Estimates, from a fitted model

# ML-estimated coefficient of thermal expansion [10⁻⁶/K]; ML-estimated enthalpy of formation from the elements [eV/atom]; ML-estimated fusion temperature [kelvin]; ML-estimated tensile modulus [GPa]; ML-estimated atomic volume [Å³/atom]
KFe$_{2}$I$_{5}$ is 27.1, -0.70, 754, 17, 36
Ba$_{3}$Fe$_{2}$Si$_{6}$O$_{18}$ is 7.9, -3.00, 1585, 100, 14.0
N0.95Cl0.05H6NiPO5 (Pmn21) is 19.5, -1.29, 730, 60, 8.5
CsMn$_{3}$O$_{8}$ is 14.6, -1.77, 1234, 63, 15.0
Sc3CrN4 is 8.8, -1.81, 2615, 360, 10.6
YBe$_{13}$ is 8.9, -0.18, 1881, 270, 9.5
TiGe is 11.1, -0.68, 1821, 200, 16.1